Estimates for ideal, clean interfaces

At the estimated r2SCAN+rVV10 level, Fm-3m Ag(110) on P63/mmc Os(0001) shows an interface separation energy of 2.95 J/m².

At the estimated r2SCAN+rVV10 level, CaO(100)/NaMgAs(001) shows an interface separation energy of 0.46 J/m².